Surrogate-model predictions

When As on Si's site next to interstitial Li in α-quartz SiO2 is calculated with ML-predicted HSE06 (remark: shallow levels aren't counted), the E(+2/+1) − E_VBM is 2.83 eV. We ran estimated HSE06 on Li substituting for Si with the Zr_Si substitutional defect as its nearest neighbour in β-Si3N4 (remark: shallow levels aren't counted) and found that its ε(-1/-2) − E_V is 2.18 eV. When Be substituting for Al paired with the Al vacancy in corundum (Al2O3) is calculated with ML-predicted HSE06 (remark: shallow levels aren't counted), the transition level above valence band (+1/0) is 1.11 eV. We ran ML-HSE06 on a single Ge atom replacing Si and interstitial H side by side in 4H-SiC (remark: shallow levels aren't counted) and found that its (+1/-1) level measured from the valence band maximum is 1.85 eV. When N on O's site next to interstitial N in monoclinic HfO2 is calculated with ML-HSE06 (remark: shallow levels aren't counted), the location of ε(+4/+2) above the valence band edge is 1.02 eV. When a nearest-neighbor pair of a Fe atom at an interstitial site and interstitial Fe in diamond cubic Si is calculated with estimated HSE06 (remark: shallow levels aren't counted), the transition level above valence band (+2/+1) is 0.39 eV. When the In_Zr-C_i pair in Hf0.5Zr0.5O2 in hafnia's polar orthorhombic form, with Hf and Zr in alternate (001) planes is calculated with ML-predicted HSE06 (remark: shallow levels aren't counted), the ε(-4/-5) − E_V is 5.52 eV.